| formula | symmetry | system | functional | remark | formation energy in the -1 charge state with the Fermi level at the valence band maximum [eV] |
|---|---|---|---|---|---|
| Mg$_2$ZnSe$_2$O | #36 | oxygen-site vacancy, growth conditions giving the lowest defect formation energy | ML-r2SCAN with HSE06 band edges | further charges may be stable | 5.0 |
| KMg$_2$ScSe$_2$S$_4$ | #15 | selenium-site vacancy, growth conditions giving the lowest defect formation energy | ML-r2SCAN with HSE06 band edges | further charges may be stable | 2.3 |
| K$_3$InSb$_2$ | #14 | antimony-site vacancy, growth conditions giving the lowest defect formation energy | ML-r2SCAN+rVV10 with HSE06 band edges | further charges may be stable | 2.3 |
| Cu2FeGaO4 | P-3m1 | Cu vacancy, in the growth that favours it most | ML-r2SCAN with HSE06 band edges | further charges may be stable | 1.9 |
| Ti$_3$Sn$_7$O$_{20}$ | #65 | chromium replacing tin, growth conditions giving the lowest defect formation energy | ML-r2SCAN with HSE06 band edges | further charges may be stable | 2.2 |
| RbLiMoO4 | Cc | F on O's site, in the growth that favours it most | ML-r2SCAN with HSE06 band edges | further charges may be stable | 7.3 |
| Cu$_2$CdSiSeS$_3$ | #8 | magnesium replacing copper, growth conditions giving the lowest defect formation energy | ML-r2SCAN with HSE06 band edges | further charges may be stable | 4.4 |
| ScNiSb | #216 | sulfur replacing antimony, growth conditions giving the lowest defect formation energy | ML-r2SCAN with HSE06 band edges | further charges may be stable | 3.3 |
| GeF$_4$ | #14 | arsenic replacing germanium, growth conditions giving the lowest defect formation energy | ML-r2SCAN with HSE06 band edges | further charges may be stable | 6.5 |
| GaTaO4 | Cmcm | Ta on Ga's site, in the growth that favours it most | ML-r2SCAN with HSE06 band edges | further charges may be stable | 7.2 |
| FeAsTe | P21/c | As vacancy, in the growth that favours it most | ML-r2SCAN with HSE06 band edges | further charges may be stable | 2.7 |
| Cd$_3$BeTe$_4$ | #215 | fluorine replacing tellurium, growth conditions giving the lowest defect formation energy | ML-r2SCAN+rVV10 with HSE06 band edges | further charges may be stable | 3.3 |
| Ga$_2$S$_3$ | #44 | oxygen replacing sulfur, growth conditions giving the lowest defect formation energy | ML-r2SCAN with HSE06 band edges | further charges may be stable | 3.2 |
| CuGa$_2$AsS$_2$ | #119 | arsenic-on-sulfur antisite defect, growth conditions giving the lowest defect formation energy | ML-r2SCAN+rVV10 with HSE06 band edges | further charges may be stable | 1.4 |
| BaZn$_2$O$_3$ | #71 | hydrogen at an interstitial site, growth conditions giving the lowest defect formation energy | ML-r2SCAN with HSE06 band edges | further charges may be stable | 5.1 |
| GeSi$_2$O$_6$ | #15 | hydrogen at an interstitial site, growth conditions giving the lowest defect formation energy | ML-r2SCAN with HSE06 band edges | further charges may be stable | 6.7 |
| Ag2BeGeTe2S2 | C2 | interstitial H, in the growth that favours it most | ML-r2SCAN with HSE06 band edges | further charges may be stable | 2.6 |
| MgTi$_2$O$_2$(PO$_4$)$_2$ | #14 | aluminum replacing titanium, growth conditions giving the lowest defect formation energy | ML-r2SCAN with HSE06 band edges | further charges may be stable | 3.5 |
| BaAgSb | #62 | hydrogen at an interstitial site, growth conditions giving the lowest defect formation energy | ML-r2SCAN with HSE06 band edges | further charges may be stable | 1.3 |
| Sc$_4$In$_2$O$_9$ | #165 | nitrogen replacing oxygen, growth conditions giving the lowest defect formation energy | ML-r2SCAN with HSE06 band edges | further charges may be stable | 5.5 |
| Sr$_2$GeO$_4$ | #33 | chlorine replacing oxygen, growth conditions giving the lowest defect formation energy | ML-r2SCAN with HSE06 band edges | further charges may be stable | 6.8 |
| wurtzite-stannite Ag$_2$HgSnS$_4$ | - | mercury-site vacancy, growth conditions giving the lowest defect formation energy | ML-r2SCAN+rVV10 with HSE06 band edges | further charges may be stable | 2.1 |
| CdAlAsSe | #160 | iron replacing aluminum, growth conditions giving the lowest defect formation energy | ML-r2SCAN+rVV10 with HSE06 band edges | further charges may be stable | 2.4 |
| Ag$_2$CdSiSe$_4$ | #82 | phosphorus replacing silicon, growth conditions giving the lowest defect formation energy | ML-r2SCAN with HSE06 band edges | further charges may be stable | 2.8 |
| beta-Ba$_2$TiO$_4$ | - | magnesium replacing barium, growth conditions giving the lowest defect formation energy | ML-r2SCAN with HSE06 band edges | further charges may be stable | 6.5 |
| AcSbS$_3$ | #11 | antimony-on-sulfur antisite defect, growth conditions giving the lowest defect formation energy | ML-r2SCAN+rVV10 with HSE06 band edges | further charges may be stable | 2.5 |
| Cd2GeSiAs4 | I-4 | Mn on Si's site, in the growth that favours it most | ML-r2SCAN+rVV10 with HSE06 band edges | further charges may be stable | 1.5 |
| TlZn$_2$(HAsO$_4$)(AsO$_4$) | #2 | vanadium replacing zinc, growth conditions giving the lowest defect formation energy | ML-r2SCAN with HSE06 band edges | further charges may be stable | 6.5 |
| kesterite Ag$_2$ZnSnTe$_4$ | - | strontium replacing silver, growth conditions giving the lowest defect formation energy | ML-r2SCAN+rVV10 with HSE06 band edges | further charges may be stable | 2.9 |
| Cu$_2$TiO$_4$ | #1 | copper-site vacancy, growth conditions giving the lowest defect formation energy | ML-r2SCAN with HSE06 band edges | further charges may be stable | 3.1 |
| Ca$_4$Bi$_2$O | #139 | vanadium replacing calcium, growth conditions giving the lowest defect formation energy | ML-r2SCAN+rVV10 with HSE06 band edges | further charges may be stable | 2.0 |
| Cs$_4$TlZn$_4$In$_3$Te$_{12}$ | #8 | cesium-site vacancy, growth conditions giving the lowest defect formation energy | ML-r2SCAN+rVV10 with HSE06 band edges | further charges may be stable | 1.1 |